Values estimated by a neural network for known or invented materials

NdRu2As2 in I4/mmm by ML-DFT (r2SCAN) => reflectance (650 nm) 46.7 %
ScAlCo2 in C2/c by ML-DFT (r2SCAN) => reflectance (650 nm) 55.6 %
La7Ir5 in C2/m by ML-DFT (r2SCAN) => reflectance (650 nm) 48.0 %
Sr2Rh2Ga in C2/c by ML-DFT (r2SCAN) => reflectance (650 nm) 51.1 %
Mg2Ti3Ni10 in C2/m by ML-DFT (r2SCAN) => reflectance (650 nm) 59.4 %
Ti4FeCu in P4/mmm by ML-DFT (r2SCAN) => reflectance (650 nm) 58.9 %
Li5La2 in R-3m by ML-DFT (r2SCAN) => reflectance (650 nm) 69.6 %
Nb4W2C in Fd-3m by ML-DFT (r2SCAN) => reflectance (650 nm) 60.2 %
In6Te5N in P2_1 by ML-DFT (r2SCAN) => reflectance (650 nm) 33.6 %
YTi2Al2 in P4/nmm by ML-DFT (r2SCAN) => reflectance (650 nm) 53.2 %
Ca3RhGa5 in P-62m by ML-DFT (r2SCAN) => reflectance (650 nm) 57.3 %
SrPd6Ag6 in P-1 by ML-DFT (r2SCAN) => reflectance (650 nm) 56.7 %
Hf3Zr6Zn20Ga8Au2 in Cm by ML-DFT (r2SCAN) => reflectance (650 nm) 55.9 %
USbS in P4/nmm by ML-DFT (r2SCAN) => reflectance (650 nm) 46.2 %
Sr2Mn6V2AgSb7 in Pm-3m by ML-DFT (r2SCAN) => reflectance (650 nm) 42.1 %
Ir3Sn4 in Ia-3d by ML-DFT (r2SCAN) => reflectance (650 nm) 44.4 %
Ca2NbPt4Sb3 in P-4m2 by ML-DFT (r2SCAN) => reflectance (650 nm) 45.4 %
Li2ZnAs in P6_3/mmc by ML-DFT (r2SCAN) => reflectance (650 nm) 26.1 %
La5Y2Sc in Pbam by ML-DFT (r2SCAN) => reflectance (650 nm) 67.2 %
TiZnGaAl in Pmmm by ML-DFT (r2SCAN) => reflectance (650 nm) 49.3 %
Lu2InGeRuC in Pmmm by ML-DFT (r2SCAN) => reflectance (650 nm) 49.0 %
Rh2Zn3Pd3 in P4/mmm by ML-DFT (r2SCAN) => reflectance (650 nm) 60.1 %
Ba4Mg2Sc4Sb9 in Immm by ML-r2SCAN+rVV10 => reflectance (650 nm) 39.0 %
Ti2Co3Ga in P6_3/mmc by ML-DFT (r2SCAN) => reflectance (650 nm) 60.9 %
Dy2Ca2Al in Cmmm by ML-DFT (r2SCAN) => reflectance (650 nm) 57.7 %
La4Pt in I4/m by ML-DFT (r2SCAN) => reflectance (650 nm) 64.8 %
CrCd12As23 in P1 by ML-r2SCAN+rVV10 => reflectance (650 nm) 39.8 %
TaPtCuCo in F-43m by ML-DFT (r2SCAN) => reflectance (650 nm) 51.6 %
Cu2Ir9Al in P21 by ML-DFT (r2SCAN) => reflectance (650 nm) 72.3 %
Ti8Al4Zn10Ag3Au8 in P4/mmm by ML-DFT (r2SCAN) => reflectance (650 nm) 53.3 %
SrLaPdGe2 in C2/m by ML-DFT (r2SCAN) => reflectance (650 nm) 44.3 %
Pd2Pt6Ga in P4_2/mnm by ML-DFT (r2SCAN) => reflectance (650 nm) 72.7 %